Properties predicted by machine learning

According to ML-r2SCAN meta-GGA, Sn8CaBa15O32 in Cm has a vt of 2.80 km s⁻¹.
At the ML-r2SCAN meta-GGA level, LiZnTaO4 in Imma shows a vt of 3.01 km s⁻¹.
According to ML-r2SCAN+rVV10, Bi2AgY in P4/nmm has a vt of 1.64 km s⁻¹.
According to ML-r2SCAN meta-GGA, La2Y4Sb3Au2N in P2_1/m has a vt of 2.25 km s⁻¹.
According to ML-r2SCAN meta-GGA, Zn2MgScSr in I-4m2 has a vt of 2.34 km s⁻¹.
At the ML-r2SCAN meta-GGA level, PMoZnGa in C2/m shows a vt of 3.16 km s⁻¹.
At the ML-r2SCAN+U level, Pb2Ru2Cu2Cr2O13 in P-3 shows a vt of 2.94 km s⁻¹.
At the ML-r2SCAN+rVV10 level, Au3Ba2GeSb4 in P-4m2 shows a vt of 1.48 km s⁻¹.
According to ML-r2SCAN meta-GGA, Li5NBr2 in P-31c has a vt of 2.81 km s⁻¹.
At the ML-r2SCAN meta-GGA level, Ag3TeS3Cl in R-3 shows a vt of 1.31 km s⁻¹.
According to ML-r2SCAN meta-GGA, Sn3NiLa2 in P6/mmm has a vt of 2.37 km s⁻¹.
At the ML-r2SCAN meta-GGA level, Al4Mg3IrCa2 in P-4m2 shows a vt of 2.71 km s⁻¹.
At the ML-r2SCAN meta-GGA level, Pt12Sr2Ge7 in P-6 shows a vt of 1.62 km s⁻¹.
At the ML-r2SCAN+rVV10 level, Ni3Fe2Ga11Ba8 in R-3m shows a vt of 1.96 km s⁻¹.
According to ML-r2SCAN meta-GGA, RbCs3As8O22 in C2/m has a vt of 2.17 km s⁻¹.
According to ML-r2SCAN meta-GGA, U2Be3O9 in Pnma has a vt of 2.96 km s⁻¹.